Estimates from a network trained on simulations for real and hypothetical materials (not calculations):

Crystal	Theory	Remark	Predicted optical band gap E$_g$ from the Tauc plot [eV]
amorphous Ga14In7Se79	ML-r2SCAN with HSE06's shift	a learned potential made the glass; this method failed a lab check	1.30
non-crystalline Ga$_{11}$Ge$_{12}$Se$_{77}$	ML-r2SCAN with HSE06's shift	a learned potential made the glass; this method failed a lab check	1.52
non-crystalline (MgO)$_{0.825}$(ZrO$_2$)$_{0.144}$(Al$_2$O$_3$)$_{0.031}$	ML-r2SCAN with HSE06's shift	a learned potential made the glass; this method failed a lab check	4.95
non-crystalline Ge$_{25}$As$_{33}$Se$_{42}$	ML-r2SCAN with HSE06's shift	a learned potential made the glass; this method failed a lab check	1.18
non-crystalline (Al$_2$O$_3$)$_{0.461}$(In$_2$O$_3$)$_{0.2}$(ZnO)$_{0.261}$(La$_2$O$_3$)$_{0.078}$	ML-r2SCAN with HSE06's shift	a learned potential made the glass; this method failed a lab check	3.84
amorphous Ga97Hf3 oxide	ML-r2SCAN with HSE06's shift	a learned potential made the glass; this method failed a lab check	3.42
non-crystalline (Nb$_2$O$_5$)$_{0.802}$(BaO)$_{0.198}$	ML-r2SCAN with HSE06's shift	a learned potential made the glass; this method failed a lab check	4.20
amorphous In86Ba11Y3 oxynitride with 58% N	ML-r2SCAN with HSE06's shift	a learned potential made the glass; this method failed a lab check	1.58